Estimates, from a fitted model

Columns: ML-estimated enthalpy of formation [eV atom⁻¹]; ML-estimated Debye temperature Θ_D [K]
InO<sub>2</sub>: -1.53 430
CaPbF<sub>4</sub>: -3.25 305
monoclinic Sc<sub>2</sub>CoPt [P2<sub>1</sub>/m]: -0.81 291
CaGaSiO<sub>4</sub>F: -3.15 578
Zr<sub>3</sub>Sb<sub>4</sub>: -0.80 281
zinc chromate(VI): -1.72 435
S<sub>2</sub>Pb: -0.36 206
Pr<sub>3</sub>ClO<sub>4</sub>: -3.62 331